orthorhombic Ba2GaMgSb (space group Pmmn) was studied in ML-r2SCAN+rVV10, where its Poisson's ratio σ equals 0.247.

Y4Sb2AsSe (space group P2/m) was studied in ML-r2SCAN+rVV10, where its Poisson's ratio σ equals 0.233.

Within ML-r2SCAN, orthorhombic La2NiZn3 (space group Pmm2) is found to have a Poisson's ratio σ of 0.383.

Within ML-r2SCAN+rVV10, monoclinic Cl2Te2Th (space group C2/m) is found to have a Poisson's ratio σ of 0.285.

Within ML-r2SCAN, K5Bi (space group Cmmm) is found to have a Poisson's ratio σ of 0.276.

Within ML-r2SCAN, hexagonal AuGe2In3La3 (space group P-62m) is found to have a Poisson's ratio σ of 0.317.

cubic MgPt4Zr (space group F-43m) was studied in ML-r2SCAN, where its Poisson's ratio σ equals 0.323.

Within ML-r2SCAN, MgBi2ZrO6 (space group R3) is found to have a Poisson's ratio σ of 0.314.

Within ML-r2SCAN, triclinic BaCaF8K2 (space group P-1) is found to have a Poisson's ratio σ of 0.317.

orthorhombic Cu2GeLaN (space group Cmcm) was studied in ML-r2SCAN, where its Poisson's ratio σ equals 0.288.

Within ML-r2SCAN, tetragonal AgGa11Pt9Sc2Sn2 (space group P4/mmm) is found to have a Poisson's ratio σ of 0.392.

trigonal Ga2Os3Sc (space group P-3m1) was studied in ML-r2SCAN, where its Poisson's ratio σ equals 0.315.

rhombohedral Ga5Rh9Y4 (space group R-3m) was studied in ML-r2SCAN, where its Poisson's ratio σ equals 0.315.

cubic N4TaZr3 (space group Pm-3m) was studied in ML-r2SCAN, where its Poisson's ratio σ equals 0.267.

Within ML-r2SCAN, tetragonal LaMoNY2 (space group P4/mmm) is found to have a Poisson's ratio σ of 0.262.

orthorhombic HfIn2Mg3NiZr2 (space group Amm2) was studied in ML-r2SCAN, where its Poisson's ratio σ equals 0.256.